Source of all values: a machine-learned model estimating the named method's output, not calculations or measurements. Some random noise has been added.

If surrogate r2SCAN meta-GGA is used for Sn (100) deposited over 3.4 C atoms per square nanometre on ZnO (10-10) (wurtzite type) (remark: not checked against measurements), the resulting work of adhesion (energy per area to part the interface into relaxed surfaces, leaving the impurity where the energy is lower) is 0.6 J/m2.
For the Crᵢ–Ca_Si complex in diamond cubic Si, the E_bind for neutral pair from neutral constituents (positive if bound) at the surrogate HSE06 hybrid DFT level of theory is 2.4 eV.
According to surrogate HSE06 hybrid DFT, the pairwise binding energy for the nearest-neighbour configuration of an adsorbed Zn atom and an extra S atom on the monolayer in 1L MoTe2 (remark: all defects neutral) equals about 1.9 eV.
For the interstitial trapping energy (energy before capture minus energy after, neutral charge states throughout) of the complex formed when interstitial Hf joins the vacancy-dopant cluster As3V in germanium, surrogate HSE06 hybrid DFT yields 2.55 eV.
As for an interstitial Ag atom bound to a complex of one vacancy and three N on adjoining lattice sites in diamond-cubic Ge (#227) (remark: all defects neutral), the incremental interstitial binding energy with surrogate HSE06 hybrid DFT comes out at 3.0 eV.
[surrogate HSE06 hybrid DFT] The binding energy of the complex for neutral defects (energy cost of separating the pair) for a complex of Ta on the B site and the vanadium interstitial in zinc blende BAs is about 1.0 eV.
The surrogate HSE06 hybrid DFT result for the attachment energy (one extra neutral interstitial joining a neutral cluster, positive if bound) of Si (elemental silicon) containing an extra Ti atom between lattice sites attached to a vacancy decorated with three Mg on adjacent substitutional sites is 2.19 eV.
Method: surrogate r2SCAN meta-GGA; property: bulk-to-interface segregation energy; structure: the YSe/SiGe (001) interface with an interstitial Ta atom (remark: an idealized interface); value: -1.78 eV.
At the surrogate HSE06 hybrid DFT level, the E_bind (positive if bound) for neutral pair from neutral constituents for the Br-Co pair (Br_Si–Co_i) in Si (silicon) is about 1.6 eV.
Question: For a complex of a N-site vacancy and a Zr-for-Ga substitution in GaN, what is the E_bind (neutral pair from neutral constituents, > 0 is attractive) in surrogate HSE06 hybrid DFT? Answer: about 1.16 eV.
The short answer is that the surrogate r2SCAN meta-GGA segregation energy per atom (most stable interface position minus a position inside the semiconductor) for a single C interstitial at the buried interface of Cr3Si (A15)-covered SiGe (001) (remark: an idealized interface) is -2.4 eV.
Result for a Na–Na defect pair (NaGe–NaGe) in Ge, surrogate HSE06 hybrid DFT level, pairing energy (neutral pair from neutral constituents, isolated defects minus complex): 2.3 eV.
Turning to the Cr (110)/NiGe (011) (MnP type) interface after the addition of 11.2 atoms of H per square nanometre (remark: this method has passed no lab check, and failed one on pairs that react), the surrogate r2SCAN+rVV10 relaxed interfacial work of separation amounts to 1.97 J/m2.
Based on surrogate r2SCAN meta-GGA, the dopant segregation energy (positive if the dopant prefers the semiconductor interior to every interface site) for Sn at a site normally held by Si in the interfacial region of ScGe (CrB type)/SiGe (001) (remark: an idealized interface) is estimated at -0.24 eV.
The surrogate HSE06 hybrid DFT prediction for the binding energy (positive if they attract) (between neutral defects) of Zr on Zn's site next to interstitial Cr in zinc-blende ZnS (F-43m) is 1.60 eV.
